Please note that all values here are machine-learned estimates of the indicated method's results, not actual calculations or measurements. Some random noise has been added.

In the case of the Sn(100)-on-rhombohedral trifluoride-type AlF3(01-12) interface carrying 8.3 N atoms per square nanometre (remark: not checked against measurements), the interfacial work of separation (both surfaces relaxed, impurity retained by the one that binds it more strongly) from ML-estimated r2SCAN is about 0.4 J/m².
ML-estimated r2SCAN+rVV10 puts the work of separation after relaxation for Cr(110)/LiTaO3(10-10) (lithium niobate structure) with 0.38 ML of O between film and substrate (remark: this method failed a lab check: a work of adhesion's change between two substrates) at about 1.2 J/m2.
Estimated work of separation (relaxed, with the impurity staying on whichever surface gives the lower energy) for Ag(111) on ZrO2(001) (tetragonal zirconia structure) with 8.5e14 S atoms per square centimetre between them (remark: not checked against measurements) (ML-estimated r2SCAN): 0.0 J/m².
Note on the interface between Sn(100) and MnP-type PtSi(111) containing Cl at a dose of 7.5e14 cm^-2 (remark: this method has passed no lab check, and failed one on pairs that react): relaxed separation work (lower of the values for leaving the impurity on the film or on the substrate) with ML-estimated r2SCAN+rVV10 is 1.1 J/m2.
Checked the ML-estimated r2SCAN+rVV10 relaxed work of separation (cost per unit area of detaching the film, with the impurity on the more favourable face) for the TiN(001)/RuSi(110) (caesium chloride structure) interface with Cl impurities at 1.1e15 cm⁻² (remark: this method has passed no lab check, and failed one on pairs that react) and got 1.26 J/m2.
ML-estimated r2SCAN+rVV10 puts the impurity-modified work of separation for Cr(110)/CaF2(111) (fluorite structure) with Si at 7.9 atoms per nm² between film and substrate (remark: this method failed a lab check: a work of adhesion's change between two substrates) at 0.45 J/m2.
System: the W(110)/CaO(110) (rock salt structure) boundary decorated with 6.2e14 Mn atoms per square centimetre (remark: not checked against measurements); functional: ML-estimated r2SCAN; film-substrate work of separation (including relaxation, with the impurity remaining on the surface where it is more stable): about 2.9 J/m².
Applied to Cu(001) on VSi-ended A15-type V3Si(001) with Si impurities at 2.3e14 cm⁻² where the two meet (remark: not checked against measurements), ML-estimated r2SCAN gives the work of adhesion (energy per area to part the interface into relaxed surfaces, leaving the impurity where the energy is lower) as 2.7 J/m2.
In this work, the relaxed interfacial work of separation for Ru(0001) in contact with TaB(111) (CrB structure) across an interface containing 1.3e15 B atoms per square centimetre (remark: not checked against measurements) at the ML-estimated r2SCAN level is 4.2 J/m2.
As for Re(0001)/MoC(10-10) (tungsten carbide structure) with Cl at a dose of 7.3e14 cm^-2 between film and substrate (remark: this method has passed no lab check, and failed one on pairs that react), the relaxed separation work with ML-estimated r2SCAN+rVV10 comes out at 0.3 J/m².
Going by ML-estimated r2SCAN+rVV10, the relaxed work of separation for an overlayer of Cu(111) on MnP-type NiSi(011) with 5.3 N atoms per square nanometre at the buried interface (remark: this method has passed no lab check, and failed one on pairs that react) should be 2.5 J/m².
We consider TaN(10-10) (tungsten carbide structure) covered first with F at an areal density of 13.0 nm^-2 and then with W(110) (remark: not checked against measurements), for which the ML-estimated r2SCAN relaxed work of adhesion is about 0.20 J/m2.
For reference, the ML-estimated r2SCAN+rVV10 relaxed work of separation (impurity left on the energetically preferred surface) for K(110)/rock salt-type TaN(110) with C at a dose of 9.8e14 cm^-2 between film and substrate (remark: this method has passed no lab check, and failed one on pairs that react) is about 1.9 J/m2.
